Formula & Symmetry & System & Functional & Remark & Result \\
\hline
Ca$_4$LiAuO$_6$ & Cmcm & Au$_{\mathrm{i}}$ defect, in the growth that favours it most & ML-r2SCAN with HSE06 band edges & further charges may be stable & formation energy (E$_F$ = E$_g$/2) 4.10 eV \\
CaSc$_2$O$_4$ & Fd$\bar{3}$m & Sc$_{\mathrm{i}}$ defect & an ML model of the study of a defect (r2SCAN, against HSE06's band edges) & further charges may be stable & ΔE$_f$ of the defect at midgap under optimal growth conditions for its formation -1.52 eV \\
CaTiO3 & C2/c & interstitial Cu & an ML model of the study of a defect (r2SCAN, against HSE06's band edges) & further charges may be stable & ΔE$_f$ of the defect at midgap under optimal growth conditions for its formation 1.22 eV \\
ScTa$_3$Bi$_2$O$_{12}$ & C2/c & P$_{\mathrm{i}}$ defect & an ML model of the study of a defect (r2SCAN, against HSE06's band edges) & further charges may be stable & ΔE$_f$ of the defect at midgap under optimal growth conditions for its formation 1.81 eV \\
Mg$_2$ZnS$_3$ & Cc & H$_{\mathrm{i}}$ defect, in the growth that favours it most & ML-r2SCAN with HSE06 band edges & further charges may be stable & formation energy (E$_F$ = E$_g$/2) 1.93 eV \\
Al11O15N & P1 & Si on Al's site, in the growth that favours it most & ML-r2SCAN with HSE06 band edges & further charges may be stable & formation energy (E$_F$ = E$_g$/2) 0.70 eV \\
CdZn$_4$Se$_5$ & I$\bar{4}$m2 & Ni$_{\mathrm{Zn}}$ defect, in the growth that favours it most & ML-r2SCAN with HSE06 band edges & further charges may be stable & formation energy (E$_F$ = E$_g$/2) 0.47 eV \\
Tl$_2$GdP$_2$S$_7$ & C2/m & Tl$_{\mathrm{P}}$ defect, in the growth that favours it most & ML-r2SCAN with HSE06 band edges & further charges may be stable & formation energy (E$_F$ = E$_g$/2) 1.38 eV \\
FeTe2 & Pnnm & Mn on Fe's site & an ML model of the study of a defect (r2SCAN, against HSE06's band edges) & further charges may be stable & ΔE$_f$ of the defect at midgap under optimal growth conditions for its formation 0.57 eV \\
Cs$_4$B$_9$Se$_9$ & Cmc2$_1$ & V$_{\mathrm{Cs}}$ defect, in the growth that favours it most & ML-r2SCAN with HSE06 band edges & further charges may be stable & formation energy (E$_F$ = E$_g$/2) 0.47 eV \\
Rb2PtCl6 & Fm-3m & interstitial Li, in the growth that favours it most & ML-r2SCAN+rVV10 with HSE06 band edges & further charges may be stable & formation energy (E$_F$ = E$_g$/2) 0.15 eV \\
Ag2Te3O8 & P21/c & Cl on O's site, in the growth that favours it most & ML-r2SCAN with HSE06 band edges & further charges may be stable & formation energy (E$_F$ = E$_g$/2) 1.75 eV \\
Sc2GeSe4 & Fd-3m & Ni on Sc's site, in the growth that favours it most & ML-r2SCAN+rVV10 with HSE06 band edges & further charges may be stable & formation energy (E$_F$ = E$_g$/2) 0.28 eV \\
Cu$_6$Zn$_3$As$_4$S$_{12}$ & R3 & F$_{\mathrm{S}}$ defect, in the growth that favours it most & ML-r2SCAN with HSE06 band edges & further charges may be stable & formation energy (E$_F$ = E$_g$/2) 1.29 eV \\
Cs2HfS4 & Cmcm & As on S's site, in the growth that favours it most & ML-r2SCAN with HSE06 band edges & further charges may be stable & formation energy (E$_F$ = E$_g$/2) 1.72 eV \\
FeAs$_4$ & C222$_1$ & H$_{\mathrm{i}}$ defect, in the growth that favours it most & ML-r2SCAN with HSE06 band edges & further charges may be stable & formation energy (E$_F$ = E$_g$/2) 1.26 eV \\